# Estimates from a network trained on simulations for real and hypothetical materials

ML-r2SCAN run on Be2MgGe5As2Te2 in P-4m2 finished: formation enthalpy = -0.2 eV/atom
ML-r2SCAN run on tetragonal Ca2La3Ni6SnRh4 in P-4m2 finished: formation enthalpy = -0.4 eV/atom
ML-r2SCAN+rVV10 run on monoclinic Li2YScTe4 in P2/m finished: formation enthalpy = -1.5 eV/atom
ML-r2SCAN run on TaTlGe2Te2O12 in C2 finished: formation enthalpy = -1.7 eV/atom
ML-r2SCAN run on tetragonal Sc2Ir5ZnB2 in P4/mbm finished: formation enthalpy = -0.8 eV/atom
ML-vdW-DF3-opt2 run on monoclinic CuSn8As3P3 in C2/m finished: formation enthalpy = 0.0 eV/atom
ML-r2SCAN run on hexagonal MgRh6As4 in P-6m2 finished: formation enthalpy = -0.6 eV/atom
ML-r2SCAN+rVV10 run on Sc4MgC2S in P-6m2 finished: formation enthalpy = -1.0 eV/atom
ML-r2SCAN run on monoclinic HfTi4Pt in C2/m finished: formation enthalpy = -0.4 eV/atom
ML-r2SCAN run on trigonal BaYIn2Rh2 in P31m finished: formation enthalpy = -0.6 eV/atom
ML-r2SCAN run on monoclinic Sc4CS2O in P2/m finished: formation enthalpy = -2.1 eV/atom
ML-r2SCAN+rVV10 run on rhombohedral Hg3BeS4 in R-3 finished: formation enthalpy = -0.4 eV/atom